Surrogate-model predictions for real and hypothetical materials (not calculations)

Task: estimate the ML-DFT (r2SCAN) result for BaMgZn2Al [I-4m2].
Answer: plasma frequency ωp 4.70 eV

Task: estimate the ML-DFT (r2SCAN) result for Ba7Ca6Al9Ru2 [P4/nmm].
Answer: plasma frequency ωp 1.81 eV